Estimated by a model fitted to DFT

[surrogate DFT-HSE06] sapphire (Al2O3), In_{Al}-Na_{i} associate: complex binding energy for In_{Al}^× + Na_{i}′ → (In_{Al}-Na_{i})′ (positive if bound) = 1.75 eV
[ML-estimated DFT-HSE06] 3C-CSi (F-43m), Sn_{Si}-N_{i} associate: complex binding energy for Sn_{Si}^× + N_{i}^•• → (Sn_{Si}-N_{i})^•• (positive if bound) = -0.09 eV